Estimates from a network trained on simulations for materials that may not exist (not calculations).

ML-r2SCAN + SOC predicts that PbGeCl4 (C2/m) has a conduction spin splitting coefficient α of 0.0000 eV Å.

ML-r2SCAN + SOC predicts that K3BiTe2O6 (P-3m1, No. 164) has a conduction spin splitting coefficient α of 0.0000 eV Å.

ML-r2SCAN + SOC predicts that Fr2CsLuF6 (Fm-3m, No. 225) has a conduction spin splitting coefficient α of 0.0000 eV Å.

ML-r2SCAN + SOC predicts that Tl3Pb2Br5Cl2 (I4/mmm) has a conduction spin splitting coefficient α of 0.0000 eV Å.